Approximate values from a learned model for real and hypothetical materials (not calculations)

Calculations on Sr2YGaS5 in Pbcn with ML-r²SCAN yield a high-frequency relative permittivity of 5.13.
With ML-r²SCAN, we obtain for the Co_Mn + Mn_Co antisite pair in tetragonal intermetallic MnCoZn2 in P4/mmm, #123 (charge: 0) a total energy change on exchanging the positions of two nearby atoms of 0.22 eV.
With ML-HSE06 on a learned potential's paths, we obtain for Zn vacancy hopping in tetragonal Sn2ZnSiO5 in I4mm, #107 (ion charge: 3, path: the easiest) a diffusion energy barrier of 0.95 eV.
Calculations on MgCu2SnTe4S3 in Pc with ML-r2SCAN+rVV10 yield a me* of 0.39 m₀.
With ML-r²SCAN, we obtain for largely disordered PbPd on an amorphous HfO2 substrate (remark: a learned potential made the glass) a work of separation W_sep without relaxation of 0.35 J/m^2.
With ML-r2SCAN+rVV10, we obtain for orthorhombic yttrium sulfide Y2S3 in Pnma, #62 (remark: without LO-TO splitting) a top zone-centre optical mode of 353 1/cm.
With ML-r2SCAN+rVV10, we obtain for single-layer ZrS2 on a Cd(10-10) electrode an ideal work of separation (unrelaxed) of 0.52 J/m^2.
With ML-r²SCAN, we obtain for Ba5Zn5Ga2 in C2/m a Drude plasma energy ħΩ_p of 2.33 eV.
Calculations on the (12-1) surface of Na4LiInAgBAs4 in Pm (from the bulk band edges) with ML-r²SCAN yield an ionisation energy of 3.64 eV.
With ML-r2SCAN+rVV10, we obtain for glassy Te0.71Si0.29 (remark: a learned potential made the glass) a mass per unit volume of 4.51 g/cc.
With ML-r2SCAN with HSE06 band edges, we obtain for a Ca-on-Nd substitution (CaNd) in orthorhombic rubidium neodymium molybdenum oxide RbNdMo2O8 in Pbcn, #60 (optimal growth conditions for forming the defect) (remark: further charges may be stable) a midgap formation energy of 0.59 eV.
Calculations on monoclinic HgCdSb2Te5 in P21, #4 with ML-r²SCAN yield a formation energy of -0.19 eV per atom.
Calculations on monoclinic intermetallic Mo2Ga(001) in C2/c, #15 with ML-r²SCAN yield a γ_surf of 2.27 J/m^2.
Calculations on Ga2SiS5 in P21 with ML-r2SCAN and r2SCAN+rVV10 yield a static relative permittivity of 7.8.
Calculations on AgInTeS in Cc (at 300 K) with ML-r2SCAN+rVV10 yield a lattice thermal conductivity κ_pure of isotopically pure material of 0.83 W m⁻¹ K⁻¹.
Calculations on trigonal Ir3Sn3Ga3Cr2Y2S12 in P-3m1, #164 with ML-r2SCAN+rVV10 yield a shear modulus of elasticity of 41.4 GPa.